Properties predicted by machine learning for real and hypothetical materials

## Fe₅₁Mo₂₀B₂₉ glass
ML-r²SCAN results
remark: a learned potential made the glass; the modulus is about 15% above a fully relaxed glass's
elastic modulus: 199 GPa

## Nb₃₄C₄₉N₁₇ glass (ρ = 3.289 g/cm³)
ML-r2SCAN+rVV10 results
remark: a learned potential made the glass
elastic modulus: 472 GPa

## amorphous Si54Al46 oxynitride with 9% N
ML-r2SCAN+rVV10 results
remark: a learned potential made the glass
elastic modulus: 108 GPa

## amorphous 75.7SiO<sub>2</sub>–13P<sub>2</sub>O<sub>5</sub>–11.3BaO (mol%)
ML-r2SCAN+rVV10 results
remark: a learned potential made the glass
elastic modulus: 52.4 GPa

## (Lu₂O₃)₀.₃₉₉(SiO₂)₀.₆₀₁ glass
ML-r2SCAN+rVV10 results
remark: a learned potential made the glass
elastic modulus: 98 GPa

## Ni₈₀Te₂₀ glass (at.%)
ML-r²SCAN results
remark: a learned potential made the glass; the modulus is about 15% above a fully relaxed glass's
elastic modulus: 77 GPa

## Sn₇₉O₂₁ glass (ρ = 2.416 g/cm³)
ML-r2SCAN+rVV10 results
remark: a learned potential made the glass
elastic modulus: 66 GPa

## amorphous La66Nb28Al6 oxide
ML-r2SCAN+rVV10 results
remark: a learned potential made the glass
elastic modulus: 81 GPa